At the ML-r2SCAN+rVV10 with HSE06 band edges level, the Cu2CdSnTe4(001)/GaAs(110) heterointerface, lattice match 2 shows an E_v(Cu2CdSnTe4) - E_v(GaAs) of 0.5 eV.

At the ML-r2SCAN+rVV10 with HSE06 band edges level, the P(010)/HfSiO4(101) heterointerface shows an E_v(P) - E_v(HfSiO4) of 2.2 eV.

At the ML-r2SCAN+rVV10 with HSE06 band edges level, the BaO(100)/CaMg2N2(0001) heterointerface shows an E_v(BaO) - E_v(CaMg2N2) of -1.7 eV.

At the ML-r2SCAN+rVV10 with HSE06 band edges level, I41/amd HfSiO4(110) on Fd-3m Ge(100), fit 2 shows an E_v(HfSiO4) - E_v(Ge) of -5.0 eV.

According to ML-r2SCAN+rVV10 with HSE06 band edges, the MgF2(101)/CoF2(101) heterointerface has an E_v(MgF2) - E_v(CoF2) of -3.0 eV.

According to ML-r2SCAN+rVV10 with HSE06 band edges, the MgO(100)/InGaSb2(112) [zincblende (110)] heterointerface has an E_v(MgO) - E_v(InGaSb2) of -2.2 eV.

According to ML-r2SCAN+rVV10 with HSE06 band edges, the ε-GaSe(0001)/WS2(0001) heterointerface has an E_v(GaSe) - E_v(WS2) of 0.0 eV.

At the ML-r2SCAN+rVV10 with HSE06 band edges level, P63/mmc LiNbO2(0001) on P2/c ScNbO4(010) shows an E_v(LiNbO2) - E_v(ScNbO4) of 4.5 eV.

According to ML-r2SCAN+rVV10 with HSE06 band edges, the InN(11-20)/AgGaS2(101) heterointerface has an E_v(InN) - E_v(AgGaS2) of -0.2 eV.

At the ML-r2SCAN+rVV10 with HSE06 band edges level, the rhombohedral MoS2(0001)/Ca3GeO(121) heterointerface shows an E_v(MoS2) - E_v(Ca3GeO) of -1.2 eV.

According to ML-r2SCAN+rVV10 with HSE06 band edges, the AlP(110)/CuInTe2(103) heterointerface has an E_v(AlP) - E_v(CuInTe2) of -1.1 eV.

According to ML-r2SCAN+rVV10 with HSE06 band edges, the SmSI(0001)/rhombohedral GeTe(11-20) heterointerface (remark: 4f levels left out) has an E_v(SmSI) - E_v(GeTe) of -2.0 eV.

At the ML-r2SCAN+rVV10 with HSE06 band edges level, the rhombohedral InSe(0001)/ZnTe(110) heterointerface shows an E_v(InSe) - E_v(ZnTe) of -0.3 eV.

At the ML-r2SCAN+rVV10 with HSE06 band edges level, the RbLuSe2(0001)/La2O2S(0001) heterointerface, lattice match 2 shows an E_v(RbLuSe2) - E_v(La2O2S) of 3.5 eV.

According to ML-r2SCAN+rVV10 with HSE06 band edges, the K2SO4(010)/InP(110) heterointerface has an E_v(K2SO4) - E_v(InP) of -3.3 eV.

According to ML-r2SCAN+rVV10 with HSE06 band edges, the BeO(11-20)/polar orthorhombic ZrO2(110) heterointerface has an E_v(BeO) - E_v(ZrO2) of -0.4 eV.